ML-r²SCAN+rVV10 predicts that non-crystalline Y33.1P4.9O62 (remark: a learned potential made the glass) has a modulus of elasticity of 105 GPa.

ML-hybrid DFT (HSE06) gives Tl4InHg2Sb8AuS6 [P42/mmc] a predicted VBM–CBM gap of 0.43 eV.

ML-DFT (r2SCAN) predicts that a (110) slab of Ca5In2Se2 [Cmce, orthorhombic] has an electron work function of 2.91 eV.

ML-r²SCAN+rVV10 gives non-crystalline Zn35.3Y11.8O52.9 (remark: a learned potential made the glass) a modulus of elasticity of 92 GPa.